formula & method & remark & shift in threshold voltage [V] \\
\hline
amorphous SiO2/HfO2 with an oxide layer of 75% Ta and 25% La & ML-DFT (r2SCAN) & a learned potential made the glass; this method failed a lab check; the HfO2 is largely crystalline & -0.264 \\
a-SiO$_{2}$/a-HfO$_{2}$ (oxide layer: 50% Tc + 50% P) & ML-DFT (r2SCAN) & a learned potential made the glass; this method failed a lab check; the HfO2 is largely crystalline & -0.333 \\
a-SiO$_{2}$/a-HfO$_{2}$ (oxide layer: 75% Nb + 25% Hg) & ML-DFT (r2SCAN) & a learned potential made the glass; this method failed a lab check; the HfO2 is largely crystalline & -0.482 \\
a-SiO$_{2}$/a-HfO$_{2}$ (oxide layer: 75% Pb + 25% La) & ML-DFT (r2SCAN) & a learned potential made the glass; this method failed a lab check; the HfO2 is largely crystalline & -0.849 \\
a-SiO$_{2}$/a-HfO$_{2}$ (oxide layer: 75% Ca + 25% Gd) & ML-DFT (r2SCAN) & a learned potential made the glass; this method failed a lab check; the HfO2 is largely crystalline & -0.781 \\
a-SiO$_{2}$/a-HfO$_{2}$ (oxide layer: 75% Nd + 25% Ti) & ML-DFT (r2SCAN) & a learned potential made the glass; this method failed a lab check; the HfO2 is largely crystalline & -0.431 \\
a-SiO$_{2}$/a-HfO$_{2}$ (oxide layer: 50% La + 50% Te) & ML-DFT (r2SCAN) & a learned potential made the glass; this method failed a lab check; the HfO2 is largely crystalline & -0.625 \\
amorphous SiO2/HfO2 with an oxide layer of 75% Yb and 25% Lu & ML-DFT (r2SCAN) & a learned potential made the glass; this method failed a lab check; the HfO2 is largely crystalline & -0.262 \\
a-SiO$_{2}$/a-HfO$_{2}$ (oxide layer: 75% Na + 25% P) & ML-DFT (r2SCAN) & a learned potential made the glass; this method failed a lab check; the HfO2 is largely crystalline & -1.279 \\
a-SiO$_{2}$/a-HfO$_{2}$ (oxide layer: 75% Ra + 25% Sm) & ML-DFT (r2SCAN) & a learned potential made the glass; this method failed a lab check; the HfO2 is largely crystalline & -0.976 \\
amorphous SiO2/HfO2 with an oxide layer of 75% Gd and 25% Mg & ML-DFT (r2SCAN) & a learned potential made the glass; this method failed a lab check; the HfO2 is largely crystalline & -0.439 \\
a-SiO$_{2}$/a-HfO$_{2}$ (oxide layer: 75% Ti + 25% Mg) & ML-DFT (r2SCAN) & a learned potential made the glass; this method failed a lab check; the HfO2 is largely crystalline & -0.132 \\